Calculated results with some random noise added

wurtzite GaN, As on N's site next to Zn on Ga's site / approximate HSE06 (remark: As_N–Zn_Ga can rearrange into a lower defect) / binding energy evaluated at mid-gap: 0.01 eV
wurtzite ZnO, S_O-H_i complex / approximate HSE06 / charge-neutral pair binding energy: 0.57 eV
monoclinic ZrO2 [P21/c], C_O-Nb_Zr complex / approximate HSE06 / binding energy for all-neutral constituents: 1.7 eV
4H-SiC, Ge on Si's site next to a vacancy of C / approximate HSE06 / fixed-charge binding energy (q = -1): 0.94 eV
Hf0.5Zr0.5O2 in hafnia's polar orthorhombic form, with Hf and Zr in alternate (001) planes, Ta occupying one Hf site immediately neighbouring C on the O sublattice / approximate HSE06 / fixed-charge binding energy for C_O(-2) + Ta_Hf(+1) → C_O–Ta_Hf(-1): 0.94 eV
2H-AlN, single Al vacancy adjacent to C on the N sublattice / approximate HSE06 (remark: C_N–v_Al(+3) can rearrange into a lower defect; C_N–v_Al(+3) may not be converged; C_N–v_Al can rearrange into a lower defect; v_Al can rearrange into a lower defect) / fixed-charge binding energy for C_N(+1) + v_Al(+1) + h⁺ → C_N–v_Al(+3): 6.96 eV
β-Ga2O3, first-neighbour pair formed by the Be_Ga substitutional defect and the N_O substitutional defect / approximate HSE06 / binding energy of the neutral pair: 0.8 eV
monoclinic HfO2, Sc on Hf's site next to Y on Hf's site / approximate HSE06 (remark: the host may rearrange around Sc_Hf–Y_Hf(+1); the host may rearrange around Sc_Hf(+1)) / energy lowering upon pairing, Sc_Hf(+1) + Y_Hf(0) → Sc_Hf–Y_Hf(+1): 1.04 eV
silicon, C at a site normally held by Si next to In on the Si sublattice / approximate HSE06 / binding energy (positive if they attract) (C_Si(0) + In_Si(-1) → C_Si–In_Si(-1)): 0.62 eV
tetragonal SrTiO3, complex of one F atom in place of a host O atom and the Al-on-Ti substitution at nearest-neighbour separation / approximate HSE06 (remark: sensitive to the host's soft mode; the perfect host can distort, which the reference lacks) / binding energy (positive if they attract) (Al_Ti(0) + F_O(+1) → Al_Ti–F_O(+1)): -0.17 eV
InGaZnO4 [P2/m], Ga_Zn-N_O complex, an ordered alloy / approximate HSE06 / fixed-charge binding energy for Ga_Zn(+1) + N_O(-1) → Ga_Zn–N_O(0): 1.17 eV
quartz-type GeO2, P_Ge-V_O complex / approximate HSE06 (remark: P_Ge–v_O(+3) has rearranged away from the named sites; P_Ge–v_O(+3) may not be converged) / binding energy associated with P_Ge(+1) + v_O(+2) → P_Ge–v_O(+3): -0.89 eV
cubic Sc2O3 [Ia-3], Mg_Sc-V_Sc complex / approximate HSE06 (remark: Mg_Sc–v_Sc(+2) can rearrange into a lower defect; the host may rearrange around Mg_Sc–v_Sc(+2); the host may rearrange around v_Sc(+2); a lower state of v_Sc(+2) may be missing) / binding energy (positive if they attract) (Mg_Sc(0) + v_Sc(+2) → Mg_Sc–v_Sc(+2)): 0.24 eV
bulk 2H-WSe2, Cl_Se substitutional defect immediately neighbouring the Se monovacancy / approximate HSE06 / complex binding energy with E_F at mid-gap: 0.05 eV
CuAu-type InGaAs2, Si occupying one In site with substitutional Be on the Ga site as its nearest neighbour, an ordered alloy / approximate HSE06 / binding energy (positive if they attract) (Fermi level at mid-gap): 0.41 eV
germanium, complex of B at a Ge site and a missing Ge atom / approximate HSE06 / binding energy (positive if they attract) (B_Ge(-1) + v_Ge(-2) → B_Ge–v_Ge(-3)): -0.09 eV
cubic ZnSe, N atom occupying a Se site next to a N atom occupying a Se site / approximate HSE06 / binding energy of the +3 complex: 3.8 eV
SiGe, ordered as zinc blende (the real alloy is random), vacant Ge site beside Sb on the Si site / approximate HSE06 (remark: Sb_Si–v_Ge(0) can rearrange into a lower defect; Sb_Si–v_Ge can rearrange into a lower defect; v_Ge(-1) can rearrange into a lower defect) / association energy for Sb_Si(+1) + v_Ge(-1) → Sb_Si–v_Ge(0): 1.1 eV
zinc-blende GaAs [F-43m], complex of the N-on-As substitution and Te on the As sublattice at nearest-neighbour separation / approximate HSE06 / E_B (neutral): -0.11 eV
β-Si3N4, single N vacancy paired with O occupying one N site at nearest-neighbour distance / approximate HSE06 (remark: O_N–v_N(-2) has rearranged away from the named sites; the host may rearrange around O_N(-1)) / defect-pair binding energy for O_N(-1) + v_N(-1) → O_N–v_N(-2): 0.84 eV
molybdenite (MoS2) [P63/mmc], nearest-neighbour configuration of F substituting for S and O substituting for S / approximate HSE06 / neutral complex dissociation energy: 0.53 eV
wurtzite BeO, complex of an empty O lattice site and the Li-on-Be substitution at nearest-neighbour separation / approximate HSE06 / binding energy with the Fermi level at the valence band's top: 0.59 eV
MgO [Fm-3m], Ga_Mg-Ga_Mg complex / approximate HSE06 / binding energy associated with Ga_Mg(-1) + Ga_Mg(-1) → Ga_Mg–Ga_Mg(-2): -0.2 eV
bulk 2H-WS2, Re_W-V_S complex / approximate HSE06 (remark: the donor level of Re_W is probably too deep) / binding energy (positive if they attract) (Re_W(+1) + v_S(0) → Re_W–v_S(+1)): 0.01 eV
h-BN [P63/mmc], C atom occupying a B site next to a B vacancy / approximate HSE06 (remark: v_B can rearrange into a lower defect) / fixed-charge binding energy (q = 0): 1.5 eV
cubic diamond (C), complex of Mg on the C site and Si on the C site / approximate HSE06 / fixed-charge binding energy (q = -2): -1.25 eV
cubic In2O3, N_O-Zn_In complex / approximate HSE06 / binding energy of the pair in charge state -1: 0.53 eV
rhombohedral perovskite LaAlO3, substitutional Sr on the La site paired with Hf substituting for Al at nearest-neighbour distance / approximate HSE06 / binding energy (positive if they attract) (Hf_Al(+1) + Sr_La(0) → Hf_Al–Sr_La(+1)): -0.07 eV
zinc-blende GaP, V_Ga-V_P complex / approximate HSE06 (remark: v_Ga can rearrange into a lower defect; v_P can rearrange into a lower defect) / fixed-charge binding energy (q = +1): 1.96 eV
fluorite CaF2, complex of La in place of one Ca atom and O on the F site / approximate HSE06 (remark: the host may rearrange around La_Ca–O_F(-2); the host may rearrange around La_Ca(-2); some electrons of La_Ca(-2) may be the host's own; a lower state of La_Ca(-2) may be missing) / binding energy at E_F = the conduction band's bottom: 0.14 eV
alpha-Al2O3 [R-3c], complex of C replacing an Al atom and Zn on the Al site / approximate HSE06 / binding energy (positive if they attract) (Fermi level at mid-gap): 1.03 eV
alpha-quartz SiO2 [P3221], Hf_Si-Cu_i pair / approximate HSE06 (remark: the host may rearrange around Hf_Si–Cu_i(-1); the host may rearrange around Cu_i(-1)) / binding energy for E_F pinned at the conduction band's bottom: 1.45 eV